1. Co2CrTa3(NbO4)6 [P1]: ML-r2SCAN+U electron effective mass for density of states calculations 5.0 m_e
2. CdSe3O9 [Cc]: ML-r2SCAN shifted to the HSE06 gap Abbe number 30.3
3. Sr2GaN2I [R-3m]: ML-r²SCAN Eb (electron polaron) 46 meV
4. Mn4Ga3Fe3Si2 [P6_3/mmc]: ML-r²SCAN interband contribution to ε2 at 0.5 eV 59
5. P-3m1 La2O2Se(0001) on F-43m ZnS(110): ML-r2SCAN+rVV10 with HSE06 band edges CBO (La2O2Se relative to ZnS) 0.22 eV
6. Ba2CdTe3 [P-3m1]: ML-r2SCAN+rVV10 vib. free energy (50 K) 12.8 meV/atom
7. ZrNbMo2 [P4/mmm]: ML-r²SCAN spontaneous magnetization 0.047 T
8. Ti9Zn2Ir4Rh [Pmma]: ML-r²SCAN ε1 at 633 nm 1.4
9. TiGa4Al [P6/mmm]: ML-r²SCAN resistivity–mean free path product along the worst axis 13.9 ×10⁻¹⁶ Ω m²
10. CaSnN2 [I-42d]: ML-r²SCAN ab-plane hole mass 2.12 m_e
11. CuGeCs [P-3m1]: ML-r2SCAN+rVV10 V/N 31.0 Å^3/atom
12. AlV(P2O7)2 [P1]: ML-r2SCAN+U and HSE06 highest piezoelectric d constant for shear deformation 5.6 pC/N